Neural-network predictions for materials that may not exist (not calculations):

With ML-r2SCAN+rVV10, we obtain for Rb<sub>4</sub>Ce<sub>2</sub>Sc<sub>4</sub>Te<sub>3</sub>Se<sub>9</sub> (#85) a separation of the two highest valence bands in the VBM spin channel of 0.02 eV. Calculations on Rb<sub>2</sub>PaNpO<sub>6</sub> (#225) with ML-r2SCAN yield a separation of the two highest valence bands in the VBM spin channel of 0.58 eV. Calculations on KFeIO<sub>6</sub> (#149) with ML-r2SCAN yield a separation of the two highest valence bands in the VBM spin channel of 0.56 eV. Calculations on Gd<sub>2</sub>Si<sub>2</sub>O<sub>7</sub> (#1) with ML-r2SCAN yield a separation of the two highest valence bands in the VBM spin channel of 0.03 eV. With ML-r2SCAN+U+rVV10, we obtain for Ba2UTcAgBr12 (P1) a separation of the two highest valence bands in the VBM spin channel of 0.04 eV. With ML-r2SCAN, we obtain for Hg3OsO4(OH)2 (P21/m) a separation of the two highest valence bands in the VBM spin channel of 0.04 eV. With ML-r2SCAN+U, we obtain for SbIn<sub>2</sub>CrO<sub>6</sub> (#146) a separation of the two highest valence bands in the VBM spin channel of 0.17 eV. With ML-r2SCAN+U+rVV10, we obtain for RbMgMoBr<sub>6</sub> (#9) a separation of the two highest valence bands in the VBM spin channel of 0.01 eV. Calculations on CuMgCr<sub>2</sub>O<sub>8</sub> (#12) with ML-r2SCAN+U yield a separation of the two highest valence bands in the VBM spin channel of 0.53 eV. With ML-r2SCAN+U, we obtain for Sr3V4(PO4)6 (P21) a separation of the two highest valence bands in the VBM spin channel of 0.00 eV. With ML-r2SCAN+U, we obtain for Be<sub>2</sub>MnF<sub>6</sub> (#15) a separation of the two highest valence bands in the VBM spin channel of 0.02 eV. With ML-r2SCAN+U, we obtain for FrRb3Fe2NiF12 (P21) a separation of the two highest valence bands in the VBM spin channel of 0.00 eV.